CuCo₄AlS₈ in F4̄3m was studied in ML-r2SCAN, where its energy difference between the first and second conduction bands equals 0.04 eV.
Within ML-r²SCAN+rVV10, KBa₇HfPN₈ in P3̄c1 is found to have an energy difference between the first and second conduction bands of 0.18 eV.
Rb₂Na₃InI₆ in C2/m was studied in ML-r²SCAN+rVV10, where its energy difference between the first and second conduction bands equals 0.46 eV.
Within ML-r2SCAN, Sr3P2 in Pnma is found to have an energy difference between the first and second conduction bands of 0.15 eV.
BiSbTe₃ in Pnma was studied in ML-r²SCAN+rVV10, where its energy difference between the first and second conduction bands equals 0.02 eV.
Within ML-r²SCAN+rVV10, CaO₂ in I4₁/acd is found to have an energy difference between the first and second conduction bands of 0.06 eV.
Au₂SO₄ in Fddd was studied in ML-r2SCAN, where its energy difference between the first and second conduction bands equals 1.18 eV.
MgHgZn₂O₄ in I4̄2m was studied in ML-r2SCAN, where its energy difference between the first and second conduction bands equals 4.60 eV.
Cs4Rb2In2Cl9F3 in P3m1 was studied in ML-r2SCAN, where its energy difference between the first and second conduction bands equals 1.13 eV.
K₂TiBr₄F₂ in C2/m was studied in ML-r²SCAN+rVV10, where its energy difference between the first and second conduction bands equals 0.60 eV.
Rb₂PoCl₆ in Fm3̄m was studied in ML-r²SCAN+rVV10, where its energy difference between the first and second conduction bands equals 0.80 eV.
BiIBr₂ in C2/m was studied in ML-r²SCAN+rVV10, where its energy difference between the first and second conduction bands equals 0.29 eV.
Cu₂(VO₄)(OH) in P1̄ was studied in ML-r2SCAN, where its energy difference between the first and second conduction bands equals 0.07 eV.
Within ML-r²SCAN+rVV10, SrCaCdAs₂ in Cmc2₁ is found to have an energy difference between the first and second conduction bands of 0.49 eV.
Ni2HBr2F in Pnma was studied in ML-r²SCAN+rVV10, where its energy difference between the first and second conduction bands equals 0.02 eV.
BeZn₂B₂₄H₂₆ in P1̄ was studied in ML-r2SCAN, where its energy difference between the first and second conduction bands equals 0.06 eV.
Zn₂P₂O₆ in P1̄ was studied in ML-r²SCAN+rVV10, where its energy difference between the first and second conduction bands equals 1.16 eV.
CsTiPaS5 in P-1 was studied in ML-r²SCAN+rVV10, where its energy difference between the first and second conduction bands equals 0.11 eV.
Within ML-r2SCAN, Cs₂AgErF₆ in C2/c is found to have an energy difference between the first and second conduction bands of 1.67 eV.
Bi₅H₈LiNS₄ in P2₁2₁2₁ was studied in ML-r²SCAN+rVV10, where its energy difference between the first and second conduction bands equals 0.05 eV.
Sr₇Ge₂AuN₇ in P2₁ was studied in ML-r2SCAN, where its energy difference between the first and second conduction bands equals 0.18 eV.
Bi2Be2GeO7 in P-1 was studied in ML-r2SCAN, where its energy difference between the first and second conduction bands equals 0.60 eV.
Sn₂GaSbSe₅ in Cmc2₁ was studied in ML-r²SCAN+rVV10, where its energy difference between the first and second conduction bands equals 0.17 eV.
Cs₂LiAlAs₂ in Ibam was studied in ML-r²SCAN+rVV10, where its energy difference between the first and second conduction bands equals 0.20 eV.